Machine-learning estimates, not calculations

Formula, Space group, System, Theory, Remark, Result
quartz-type GeO2, -, Sn on Ge's site next to Ti on Ge's site, ML-estimated HSE06, shallow levels aren't counted, ε(+1/0) referenced to the valence band edge 0.44 eV
MgO, Fm-3m, 1NN complex of one Na atom in place of a host Mg atom with S occupying one O site, estimated HSE06, shallow levels aren't counted, thermodynamic 0/-1 level above the valence band 1.32 eV
anatase TiO2, I41/amd, Si on O's site next to interstitial Co, ML-estimated HSE06, shallow levels aren't counted, location of ε(+6/+5) above the valence band edge 2.28 eV
zircon (ZrSiO4), -, Fe_Zr-K_i pair, estimated HSE06, shallow levels aren't counted, ε(+1/0) above the valence band maximum 0.94 eV
β-Ga2O3, -, Al on Ga's site next to interstitial Cu, ML-estimated HSE06, shallow levels aren't counted, +1/-1 level relative to the VBM 4.12 eV
zinc-blende ZnSe, -, Ti_Zn substitution paired with Zr at a Zn site, ML-estimated HSE06, shallow levels aren't counted, ε(+2/+1) above the valence band maximum 1.86 eV
wurtzite BeO, P63mc, nearest-neighbor pair of a Fe atom at an interstitial site and O in place of one Be atom, ML-predicted HSE06, shallow levels aren't counted, transition level above valence band (-2/-3) 8.43 eV
zinc-blende InP, F-43m, Ga on P's site next to Ti on In's site, estimated HSE06, shallow levels aren't counted, transition level above valence band (+1/0) 0.52 eV
monoclinic HfO2, -, Be on Hf's site next to Sn on Hf's site, estimated HSE06, shallow levels aren't counted, transition level above valence band (-2/-4) 4.74 eV
silicon, -, first-neighbour pair formed by a vacant Si site and a single Ge atom replacing Si, ML-predicted HSE06, shallow levels aren't counted, -1/-2 level relative to the VBM 1.04 eV
bixbyite In2O3, -, nearest-neighbour pair of one N atom in an interstitial position and the F_i defect, ML-HSE06, shallow levels aren't counted, transition level above valence band (-1/-2) 2.59 eV
α-Al2O3, -, Ta on Al's site next to Zn on Al's site, ML-estimated HSE06, shallow levels aren't counted, -1/-2 thermodynamic level (from VBM) 7.69 eV
2H-WS2, -, Ba on W's site next to Re on W's site, surrogate HSE06, shallow levels aren't counted, position of the 0/-1 level above the VBM 0.39 eV
tetragonal SrTiO3, -, yttrium in place of one titanium atom beside selenium replacing an oxygen atom, ML-estimated HSE06, shallow levels aren't counted, ε(+3/+1) referenced to the valence band edge 0.95 eV
wurtzite GaN, -, Mn_i interstitial beside a C interstitial, ML-estimated HSE06, shallow levels aren't counted, thermodynamic charge transition level (+2/+1) from the valence band 1.2 eV
4H-SiC, -, C_Si-Ru_C complex, surrogate HSE06, shallow levels aren't counted, +2/+1 ionization level above the VBM 1.63 eV
zircon-type HfSiO4, -, single Fe atom replacing Si and one O atom in place of a host Si atom side by side, ML-estimated HSE06, shallow levels aren't counted, transition level for -3/-4 relative to the VBM 5.22 eV
zinc-blende BN, -, one C atom in place of a host B atom next to the Ca_B substitutional defect, ML-predicted HSE06, shallow levels aren't counted, +1/0 thermodynamic level (from VBM) 0.65 eV
hexagonal La2O3, P-3m1, complex of F replacing an O atom and Na at a La site, surrogate HSE06, shallow levels aren't counted, position of the +1/-1 level above the VBM 1 eV
cubic BAs, F-43m, K_B substitutional defect and a vacancy left by a missing As atom on neighbouring sites, ML-HSE06, shallow levels aren't counted, thermodynamic charge transition level (-1/-2) from the valence band 1.67 eV
quartz (SiO2), P3221, complex of C at an O site and a Li_i interstitial, ML-predicted HSE06, shallow levels aren't counted, location of ε(0/-1) above the valence band edge 4.35 eV
zinc-blende GaAs, -, 1NN complex of substitutional C on the As site with the F-on-As substitution, ML-predicted HSE06, shallow levels aren't counted, "+1/0 level, VBM-referenced 0.96 eV"
rhombohedral LaAlO3, -, La occupying one O site and Sb on the La sublattice on neighbouring sites, ML-estimated HSE06, shallow levels aren't counted, energy of the +3/+1 transition above the valence band top 3.11 eV
"SiGe, ordered as zinc blende (the real alloy is random)", -, lutetium at a germanium site next to a Sr_Ge substitution, ML-predicted HSE06, shallow levels aren't counted, thermodynamic -1/-2 level above the valence band 0.95 eV